Output of a DFT surrogate for known or invented materials (not first-principles results)

V4Rh3Ag (No. 36) by ML-r2SCAN -> energy of formation -0.23 eV/atom
Ge14H13N5O5 (P-1), H vacancy by ML-HSE06 (remark: further charges may be stable) -> transition level above valence band (+1/0) 1.11 eV
Ni(001) on NaF(110) (rock salt structure) by ML-r2SCAN+rVV10 with HSE06 band edges -> electron barrier 3.16 eV
KAl2SbO6 (Cmcm) by ML-r2SCAN -> estimated band gap 4.19 eV